Properties predicted by machine learning:

We ran ML-r2SCAN on FeSeS in P2/m (temp. 300 K) and found that its LTC along the c-axis is 21.3 W/mK. We ran ML-r2SCAN on Y2La4O9 in P1 (temp. 300 K) and found that its LTC along the c-axis is 4.1 W/mK. We ran ML-r²SCAN+U on ScGaSr2O5 in P2_1/m (temp. 300 K) and found that its LTC along the c-axis is 3.14 W/mK. When double perovskite OsLa2NaO6 (temp. 300 K) is calculated with ML-r2SCAN, the LTC along the c-axis is 3.15 W/mK. When Sc2MnSe4 in P2/m (temp. 300 K) is calculated with ML-r²SCAN+rVV10, the LTC along the c-axis is 2.18 W/mK. We ran ML-r2SCAN on YGaZnO4 in Imma (temp. 300 K) and found that its LTC along the c-axis is 6.7 W/mK. We ran ML-r2SCAN on MoK3O4Br in P4/nmm (temp. 300 K) and found that its LTC along the c-axis is 0.63 W/mK. When SmLaO3 in P1 (temp. 300 K) is calculated with ML-r2SCAN, the LTC along the c-axis is 3.16 W/mK.